Rough figures, taken from calculations and perturbed at random

When a nearest-neighbor pair of Y in place of one Hf atom and substitutional C on the O sublattice in monoclinic HfO2 (P21/c) is calculated with approximate HSE06 (remark: C_O–Y_Hf(+5) has rearranged away from the named sites; C_O–Y_Hf(+5) may not be converged; the host may rearrange around C_O(+6); C_O(+6) may not be converged), the binding energy of the pair in charge state +5 is 1.74 eV. When the Sn_Ga-V_As pair in zinc-blende GaAs (F-43m) is calculated with approximate HSE06 (remark: Sn_Ga–v_As(-1) can rearrange into a lower defect; Sn_Ga–v_As can rearrange into a lower defect; v_As can rearrange into a lower defect), the reaction energy gain for Sn_Ga(+1) + v_As(-1) + e⁻ → Sn_Ga–v_As(-1) is 1.29 eV. We ran approximate HSE06 on Ge replacing a Zr atom in monoclinic ZrO2 and found that its 0/-2 thermodynamic level below the CBM is 1.67 eV. When C on Si's site next to C on Si's site in alpha-quartz SiO2 (P3221) is calculated with approximate HSE06 (remark: the host may rearrange around C_Si–C_Si(-1); the host may rearrange around C_Si–C_Si(-2); some electrons of C_Si–C_Si(-2) may be the host's own), the (-1/-2) level measured from the valence band maximum is 7.4 eV. We ran approximate HSE06 on substitutional As on the N site paired with Al at a site normally held by Ga at nearest-neighbour distance in wurtzite GaN and found that its transition level for +1/0 relative to the VBM is 0.7 eV. We ran approximate HSE06 on Ga substituting for Si paired with a Ni interstitial in diamond cubic Si (Fd-3m) (remark: at or just beyond a band edge in HSE06) and found that its +1/0 level relative to the VBM is -0.23 eV. When the 1NN complex of Y at a site normally held by Al with Mg substituting for Al in α-Al2O3 (R-3c) is calculated with approximate HSE06, the pair binding energy at total charge +2 is 0.08 eV. We ran approximate HSE06 on one Ti atom in place of a host Hf atom next to Mg at a site normally held by Hf in HfZrO4 (Pc) (an ordered alloy) and found that its defect-pair binding energy for Mg_Hf(-2) + Ti_Hf(-2) → Mg_Hf–Ti_Hf(-4) is -0.67 eV. We ran approximate HSE06 on a single Si vacancy paired with an interstitial H atom at nearest-neighbour distance in zircon, ZrSiO4 (remark: v_Si can rearrange into a lower defect) and found that its complex binding energy with E_F at the host's own trapped electron's level is 0.58 eV. We ran approximate HSE06 on substitutional F on the O sublattice paired with a Ga vacancy in β-Ga2O3 (remark: v_Ga can rearrange into a lower defect) and found that its reaction energy gain for F_O(+1) + v_Ga(-1) → F_O–v_Ga(0) is 1.17 eV. We ran approximate HSE06 on the B_Al-Li_Al complex in wurtzite AlN (remark: the host may rearrange around B_Al–Li_Al(+1)) and found that its fixed-charge binding energy (q = +1) is 0.27 eV. When interstitial C beside a Ge_Si substitution in 4H-SiC is calculated with approximate HSE06, the ε(-1/-2) − E_V is 2.71 eV.